Within ML-r2SCAN+rVV10, a hexagonal CdS (10-10)/tetragonal WO$_3$ (001) junction (remark: this method failed a lab check) is found to have a separation work of 0.34 J m-2.
an orthorhombic Pd$_7$Se$_4$ (100)/bcc W (111) junction, coincidence cell 4 was studied in ML-r2SCAN+rVV10 (remark: this method failed a lab check), where its separation work equals 4.18 J m-2.
a cubic C (110)/rock-salt HoN (100) junction was studied in ML-r2SCAN+rVV10 (remark: this method failed a lab check), where its separation work equals 1.20 J m-2.
Within ML-r2SCAN+rVV10, Fm-3m Au(111) on Cmcm CaPtO3(110) (remark: this method failed a lab check) is found to have a separation work of 1.61 J m-2.
I41/amd Sn(100) on P63/mmc AgCoO2(0001) was studied in ML-r2SCAN+rVV10 (remark: this method failed a lab check), where its separation work equals 2.10 J m-2.
Within ML-r2SCAN+rVV10, a TiSi2-type RuAl$_2$ (001)/CsCl-type ThTe (110) junction (remark: this method failed a lab check) is found to have a separation work of 2.27 J m-2.
Within ML-r2SCAN+rVV10, a cubic SrF$_2$ (110)/monoclinic TaSe$_3$ (001) junction (remark: this method failed a lab check) is found to have a separation work of 0.25 J m-2.
a monoclinic HfZrO$_4$ (001) [ferroelectric hafnia (100)]/tetragonal Th$_2$N$_2$Te (102) junction was studied in ML-r2SCAN+rVV10 (remark: this method failed a lab check), where its separation work equals 1.39 J m-2.
Within ML-r2SCAN+rVV10, a hexagonal NbN (10-10)/tetragonal CuInS$_2$ (110) junction, coincidence cell 2 (remark: this method failed a lab check) is found to have a separation work of 0.59 J m-2.
a cubic ZrMo$_2$ (100)/cubic AuZn (111) junction was studied in ML-r2SCAN+rVV10 (remark: this method failed a lab check), where its separation work equals 3.98 J m-2.
Within ML-r2SCAN+rVV10, P63/mmc MoS2(0001) on Pna21 ZnSiN2(100) (remark: this method failed a lab check) is found to have a separation work of 0.42 J m-2.
a cubic Yb (110)/cubic GaAs (110) junction was studied in ML-r2SCAN+rVV10 (remark: this method failed a lab check), where its separation work equals 2.05 J m-2.
I4/mmm WSi2(001) on Pm-3m CuAu3(100) was studied in ML-r2SCAN+rVV10 (remark: this method failed a lab check), where its separation work equals 3.26 J m-2.
Within ML-r2SCAN+rVV10, Im-3m Mo(110) on Pnma LaInO3(110) (remark: this method failed a lab check) is found to have a separation work of 2.37 J m-2.
Pa-3 SrN2O6(110) on I-43m Pd16S7(110) was studied in ML-r2SCAN+rVV10 (remark: this method failed a lab check), where its separation work equals 0.57 J m-2.
a cubic FeCo (110)/cubic Rb$_2$O (110) junction was studied in ML-r2SCAN+rVV10 (remark: this method failed a lab check), where its separation work equals 1.24 J m-2.
I41md NbAs(101) on Pm-3m BaSnO3(110), fit 3 was studied in ML-r2SCAN+rVV10 (remark: this method failed a lab check), where its separation work equals 2.30 J m-2.
an orthorhombic CaZrO$_3$ (010)/orthorhombic YFeO$_3$ (100) junction was studied in ML-r2SCAN+rVV10 (remark: this method failed a lab check), where its separation work equals 2.31 J m-2.
an orthorhombic BaNb$_2$O$_6$ (021)/tetragonal SrAu$_2$O$_4$ (100) junction was studied in ML-r2SCAN+rVV10 (remark: this method failed a lab check), where its separation work equals 1.58 J m-2.
Within ML-r2SCAN+rVV10, a monoclinic BeP$_2$ (110)/hexagonal Tb (10-10) junction (remark: this method failed a lab check) is found to have a separation work of 2.73 J m-2.
P-1 Ca2V2O7(101) on P63mc CdSe(11-20) was studied in ML-r2SCAN+rVV10 (remark: this method failed a lab check), where its separation work equals 0.45 J m-2.
Within ML-r2SCAN+rVV10, P63mc BeO(0001)B on I4/mmm Sr3Ti2O7(001) (remark: this method failed a lab check) is found to have a separation work of 1.67 J m-2.
Within ML-r2SCAN+rVV10, a bcc Na (100)/orthorhombic KO (110) junction, coincidence cell 4 (remark: this method failed a lab check) is found to have a separation work of 0.42 J m-2.
a tetragonal LaOCl (001)/orthorhombic BaMgF$_4$ (010) junction was studied in ML-r2SCAN+rVV10 (remark: this method failed a lab check), where its separation work equals 0.40 J m-2.